Machine-learning estimates, not calculations

compound; functional; remark; work per unit area to separate the interface into two free surfaces [J/m2]
hexagonal LaZn5(10-10) grown on β′-TaRu(110); ML-predicted r2SCAN+rVV10; -; 3.37
rhombohedral CrI3(0001) grown on cubic Si(111); ML-predicted r2SCAN+rVV10; -; 0.7
Fm-3m Ag(100) on Fm-3m LiI(110); ML-predicted r2SCAN+rVV10; this method failed a lab check: work of separation; 0.52
rock-salt KF(100) grown on orthorhombic Al2TiO5(010); ML-predicted r2SCAN+rVV10; -; 0.9
Pnma Cr3C2(001) on I-4 ZnGa2Se4(100); ML-predicted r2SCAN+rVV10; this method failed a lab check: work of separation; 1.88
tetragonal NbPd3(001) grown on hexagonal LaCu2(10-11); ML-predicted r2SCAN+rVV10; -; 3.14
rock-salt TbTe(100) grown on trigonal BaZnO2(01-12); ML-predicted r2SCAN+rVV10; this method failed a lab check: work of separation; 1.15
P63/mmc Ti(0001) on P3121 AlPO4(0001); ML-predicted r2SCAN+rVV10; this method failed a lab check: work of separation; 2.44
monoclinic TaTe2(20-1) grown on monoclinic ZnSiO3(110); ML-predicted r2SCAN+rVV10; this method failed a lab check: work of separation; 0.35
cubic Ba2MgWO6(100) grown on orthorhombic SrBi2Ta2O9(100); ML-predicted r2SCAN+rVV10; -; 1.62
tetragonal Zr2Si(001) grown on B27-TiB(001); ML-predicted r2SCAN+rVV10; -; 4.98
R-3c TeO3(01-12) on P4/nmm LiOH(001); ML-predicted r2SCAN+rVV10; -; 0.52
B20 PdGa(100) grown on fcc Rh(111); ML-predicted r2SCAN+rVV10; -; 3.47
fcc Cu(111) grown on hexagonal ZrB2(10-11); ML-predicted r2SCAN+rVV10; -; 3.34
orthorhombic BaMgF4(010) grown on tetragonal CuGaSe2(101); ML-predicted r2SCAN+rVV10; -; 0.27
tetragonal CsN3(110) grown on tetragonal Ag2BaGeS4(110); ML-predicted r2SCAN+rVV10; -; 0.57